Estimates, from a fitted model

ML-estimated band gap [electron volts]
Sr3Sb0.25As0.75N: 1.19
NdLa3S6: 2.32
ZnSn0.25Pt0.75O3: 2.17
Sr4CaAgPSe7: 2.17
Y10Er9S27: 2.40
InTi0.2N0.8: 1.08
Ag2B2F10H6Na2O3: 4.84
Ca3Ta5Cl0.05N0.95O14: 3.32